Machine-learning estimates, not calculations

Calculations on ε-Ni3N(10-11) on a face-centered cubic Rh(111) substrate with estimated r2SCAN+rVV10 yield a work of separation W_sep of 4.21 J/m^2.

Calculations on face-centered cubic Pb(110) on a monoclinic TaTe2(20-1) substrate with estimated r2SCAN+rVV10 yield a work of separation W_sep of 0.62 J/m^2.

With estimated r2SCAN+rVV10, we obtain for tetragonal Sn(100) on a cubic ErAuSn(110) substrate (remark: this method failed a lab check: work of separation) a work of separation W_sep of 1.64 J/m^2.

With estimated r2SCAN+rVV10, we obtain for Im-3m Ir3Ge7(110) on I4/mcm Nb5Ge3(110) a work of separation W_sep of 3.59 J/m^2.